Learned estimates of DFT results for possibly hypothetical materials (not first-principles results):

- ZrSb3Mo6S4O10 in P31m, trigonal: ML-r2SCAN+rVV10 total magnetic moment per atom 0.00 μ_B/atom
- Ag18SbAs2Au15 in Amm2: ML-r2SCAN imaginary part of the interband dielectric function at 0.5 eV 111
- Zr6MoRh5 in P1: ML-r2SCAN hyperbolic window width 0.00 eV
- Ba2Sb in Pnma, orthorhombic: ML-r2SCAN tensile modulus 31 GPa
- Co7Ni2Ru in C2/m: ML-r2SCAN maximum Drude plasma frequency 5.6 eV
- BaCaPd2Zn2 in P-3m1, trigonal: ML-r2SCAN imaginary part of the interband dielectric function at 3 eV 7.3
- GaAl26P27 in F-43m, cubic: ML-r2SCAN m_pol (holes) 0.9 m₀
- AcNiGa3 in I4mm, tetragonal: ML-r2SCAN dielectric loss factor ε″ at 633 nm wavelength 18
- BaLaAgS3 in Cmcm, orthorhombic: ML-r2SCAN electronic dipole polarizability 23 Å³ per formula unit
- cubic ZnTe(110) grown on cubic NdN(100): ML-r2SCAN+rVV10 with HSE06 band edges (remark: 4f levels left out) conduction band offset of ZnTe with respect to NdN 1.4 eV
- Ni9MnGe2 in P4/mmm, tetragonal: ML-r2SCAN Fermi-level spin polarization magnitude 40 %
- Ba6Ni5O15 in R32, rhombohedral: ML-PBEsol+U longitudinal e_max 0.2 C/m2
- SrSe3 in Pnma, orthorhombic: ML-r2SCAN+rVV10 transverse speed of sound 2.0 km s⁻¹
- Y3FeAg in Cmcm, orthorhombic: ML-r2SCAN ρλ along the worst axis 44 ×10⁻¹⁶ Ω m²
- Mg2CaF6 in Pnnm: ML-r2SCAN IR intensity of the most intense mode 463 km/mol
- BaTa2Nb2Ag2O10 in I4/mmm, tetragonal: ML-r2SCAN C33 335 GPa
- cubic NdZn(110)/cubic Au(111) junction: ML-r2SCAN+rVV10 CPD -1.9 eV
- La2CuZn3Al4 in P-4m2, tetragonal: ML-r2SCAN maximum Drude plasma frequency 4.9 eV
- LaNiRhPtAs in P4/nmm: ML-r2SCAN Debye characteristic temperature 288 K
- GeTaN3 in Pnma, orthorhombic: ML-DD-r2SCANH energy by which the lowest direct gap exceeds the band gap with the DD-r2SCANH functional 0.04 eV
- Y6Mg9Mn2Be2Si3Se16 in C2/m, monoclinic: ML-r2SCAN total magnetic moment per atom 0.00 μ_B/atom
- RbThCl5 in P21/c, monoclinic: ML-r2SCAN cohesive energy (E_coh) 4.4 eV/atom
- CuInHfS3 in Cmcm, orthorhombic: ML-r2SCAN strongest IR peak position 135 cm-1
- MgGeSe2 in R-3m, rhombohedral, (0001) slab: ML-r2SCAN+rVV10 mean of the two principal surface stresses (tension positive) -0.3 N/m
- ScTaB3 in Pna21, orthorhombic: ML-r2SCAN imaginary part of the interband dielectric function at 3 eV 14
- Ca2InVO6 in Fm-3m, cubic: ML-r2SCAN shifted to the HSE06 gap Abbe value 10
- Y2PdZn16 in R3m: ML-r2SCAN unscreened Drude ħω_p 3.8 eV
- Mn2FeReP3 in Ibam, orthorhombic: ML-r2SCAN density of states at the Fermi energy 0.43 per eV per atom
- Cd2NiO4 in C2/m, monoclinic: ML-r2SCAN+U V/N 12 Å³ per atom
- MoC(10−11)/Ir(111) interface: ML-r2SCAN+rVV10 (remark: this method failed a lab check) metal–substrate work of adhesion Wa (not exceeding 2σ_metal) 4.6 J m-2
- La2Rh4Ga3Ta in P-4m2, tetragonal: ML-r2SCAN DOS(EF) (with SOC) 0.7 per eV per atom
- Ca3Sb4O13 in P21, monoclinic: ML-r2SCAN+rVV10 density 5.3 g/cc